Neither calculated nor measured, every value below is a machine-learned model's estimate of what the named method would find. Some random noise has been added.

Q: What is the estimated r2SCAN+rVV10 relaxed work of adhesion for IrO2(110) (rutile structure) covered first with 13.8 hydrogen atoms per square nanometre and then with Ni(111) (remark: this method has passed no lab check, and failed one on pairs that react)? A: 1.3 J/m2.
We report the estimated DFT (r2SCAN) relaxed separation work (lower of the values for leaving the impurity on the film or on the substrate) for the interface between In(101) and Ta2C(0001) (anti-CdI2 structure) containing phosphorus at an areal density of 8.0 nm^-2 (remark: not checked against measurements) as 0.9 J/m2.
If you need the interfacial work of separation for Nb(110) on Ta2C(0001) (anti-CdI2 structure) with hydrogen at a coverage of 0.86 ML between them (remark: this method has passed no lab check, and failed one on pairs that react), estimated r2SCAN+rVV10 gives 4.2 J/m2.
Entry for the Cu(001)/TaN(110) (rock salt structure) interface with nitrogen at a coverage of 0.15 ML (remark: this method has passed no lab check, and failed one on pairs that react): estimated r2SCAN+rVV10 relaxed work of separation (cost per unit area of detaching the film, with the impurity on the more favourable face) = about 2.5 J/m2.
Turning to SrO-terminated SrTiO3(001) (cubic perovskite structure) covered first with 1.3e15 atoms/cm² of manganese and then with Nb(110) (remark: this method failed a lab check: a work of adhesion's change between two substrates), the estimated r2SCAN+rVV10 impurity-modified work of separation amounts to 1.7 J/m2.
Using estimated r2SCAN+rVV10, we find that the relaxed separation energy per unit area for the Pt3Sn(111)/AlF3(01-12) (rhombohedral trifluoride structure) interface with carbon at a coverage of 0.15 ML (remark: this method failed a lab check: a work of adhesion's change between two substrates) is about 0.24 J/m2.
This section concerns the Mo(110)/NbB(111) (CrB structure) stack with carbon at 0.47 monolayer coverage between the layers (remark: not checked against measurements), whose work of adhesion (energy per area to part the interface into relaxed surfaces, leaving the impurity where the energy is lower) in estimated DFT (r2SCAN) is 4.2 J/m2.
According to estimated DFT (r2SCAN), the relaxed work of separation for the interface between Ta(110) and TiN(110) (rock salt structure) containing silicon at 6.8 atoms per nm² (remark: not checked against measurements) equals 2.7 J/m2.
Using estimated DFT (r2SCAN), we find that the work of separation (relaxed, with the impurity staying on whichever surface gives the lower energy) for an overlayer of CuAu(101) on MoO2(-101) (tugarinovite structure) with an amount of aluminum equivalent to 0.56 ML at the buried interface (remark: not checked against measurements) is about 1.7 J/m2.
The table lists the estimated DFT (r2SCAN) relaxed work of adhesion for Rh(001) bonded to HfO2(101) (tetragonal zirconia structure) with 3.0 nitrogen atoms per square nanometre in between (remark: not checked against measurements) as about 0.81 J/m2.
Our estimated r2SCAN+rVV10 estimate of the relaxed separation work for Ta(110)/CaF2(111) (fluorite structure) with 1.1e15 atoms/cm² of boron between film and substrate (remark: this method failed a lab check: a work of adhesion's change between two substrates) is about 0.4 J/m2.
